| Crystal | Space group | System | Theory | Remark | Result |
|---|---|---|---|---|---|
| interface of In0.9375Ga0.0625As with AlAs0.1875Sb0.8125 on a (001) CdS0.25Te0.75 substrate | - | - | ML-HSE06 + spin-orbit coupling | this method failed a lab check | valence-band offset (first layer minus the second layer) -0.04 eV |
| BL MoCoTeO6 | - | - | ML-r2SCAN+rVV10 | this method failed a lab check | reversible work of separation per unit interface area 0.543 J/m2 |
| a-La0.42Si0.42Ta0.16O1.87 | - | - | ML-r²SCAN | a learned potential made the glass | formation energy -3.31 eV atom⁻¹ |
| amorphous Hf0.8Lu0.2O1.9 on Si3Ge | - | - | ML-r2SCAN with hybrid band edges | a learned potential made the glass; this method failed a lab check | electron barrier height 1.92 eV |
| MnCs2Te2Se6 | P-62c | - | ML-r2SCAN+rVV10 | - | electron effective mass 0.63 mₑ |
| YLuO3 | Pnma | - | ML-r²SCAN | - | E_f -3.81 eV atom⁻¹ |
| Ca2ZnO3 | Pnma | Zn on Ca's site | ML-r2SCAN with HSE06 band edges | further charges may be stable | donor level (1+/0) above E_v 0.66 eV |
| Tl2Zn3Te4 | Ibam | (001) surface | ML-r2SCAN+rVV10 | - | E_vac − E_VBM 4.25 eV |
| NaAgSnTe2 | Pnma | (001) surface | ML-r2SCAN+rVV10 | - | specific surface energy 0.31 J/m2 |
| BiOI(001)/Te(10-10) interface | - | - | ML-r2SCAN+rVV10 | this method failed a lab check | work of separation (WoS) 0.21 J/m2 |
| PtSrO3 | P63cm | temperature: 300 | ML-r²SCAN | - | isotope-pure κ_ph at T = 300 K, averaged over directions (BTE, r2SCAN) 18.4 W/mK |
| CaI2O6 | P-3 | - | ML-r²SCAN | - | K_0 28.5 GPa |
| NpPtCaO6 | P-31c | - | ML-r²SCAN | without LO-TO splitting | highest Γ-point phonon frequency 705 cm^-1 |
| CuMg2PrTe4 | I-42m | - | ML-r²SCAN | - | shear modulus G 14.9 GPa |
| a-Al0.54Te0.46OxNy (N/(N+O) = 0.28) | - | - | ML-HSE | a learned potential made the glass | estimated bandgap with tail states 2.98 eV |
| ScY2La9 | P4/mmm | - | ML-r²SCAN | - | E_f 0.04 eV atom⁻¹ |